Estimates, from a fitted model

# ML-estimated band gap [eV]; ML-estimated rigidity modulus [GPa]; ML-estimated incompressibility [GPa]; ML-estimated volume per atom [Å³]; ML-estimated Debye temperature [K]
TbRh3S4F4 | 1.4 44.4 99 15.21 320
Cs3Sb0.61Bi1.39Br9 | 2.4 7.3 13.5 38.5 124
CuHg2InTe4 | 0.30 16.9 40.7 31.4 159
Ag2SnAs1.75Ge0.25Se6 (P-3) | 1.3 13.5 29.7 25.1 170
Ge0.35Te0.4Pb0.6Se0.65 | 0.57 15.7 37.9 28.7 161
Bi2F8Hg3O2 | 3.6 20.9 65 14.74 191
BaBeGeTe4 | 1.0 14.1 26.0 32.3 170
AgLiAlCrS4 | 1.8 26.9 65 18.83 298
Nb2Tl3SbSe11 | 1.1 11.0 24.8 27.7 149
RePOCl7.8Br0.2 | 2.0 5.6 9.7 26.1 146
GeTe3As | 0.64 15.9 34.5 29.3 182
MnF1.98O0.02 | 9.4 30.8 89 13.06 394
Cs2VGeSe4 (I-42m) | 1.4 9.1 18.6 32.6 140
YLa0.6Ho2.4Te6 | 0.66 25.3 51 31.7 197
MgSnO2 | 2.6 33.6 61 15.18 356
Sr1.5Ca0.5GeO4 | 5.2 46.9 90 14.79 418
Sr3GeSb1.9Sc0.1Se8 | 1.1 17.6 36.3 27.7 201
Ti0.8Mo0.2Br4 | 2.0 5.1 8.6 33.1 117
Ca3Fe2O5F2 | 2.4 52 118 12.31 472
PtTe1.2Al0.8 | 1.1 35.1 93 22.5 224
Cs2AgBiCl0.05I1.95Br4 | 2.2 8.6 21.5 38.4 129
BaMn1.9Ni0.1O3 (Immm) | 3.1 47.4 101 14.18 379
Zr5P4Se20 | 1.5 15.4 24.9 25.9 187
Nd10OTe14 | 1.1 27.1 57 31.0 200
NaMgZnO4 | 3.5 34.1 77 11.94 446
Bi8Sb3BrO19 | 3.0 33.6 68 15.56 258
Al0.17In0.83N | 1.5 65 142 14.40 426
CaNb0.4Cl0.6NO2 (Pnma) | 3.6 22.4 45.4 15.75 329
Cd0.95Hg0.05Te | 1.3 14.2 40.6 33.3 157
CuTiSeO | 0.72 36.5 85 14.54 276
Hf0.05Zr0.95S3 | 2.0 26.5 45.5 20.6 295
SrHo2ZnO5 | 4.8 71 136 13.17 409